According to ML-r²SCAN+rVV10 with HSE06 band edges, the layered perovskite Ca₃Ti₂O₇(100)/hexagonal WSe₂(0001) heterojunction has a valence band offset of Ca₃Ti₂O₇ with respect to WSe₂ of -0.61 eV.

According to ML-r2SCAN meta-GGA, Cs₃Ta₃O₆(BO₃)₂ (No. 189) has a CBM effective mass of 0.64 m₀.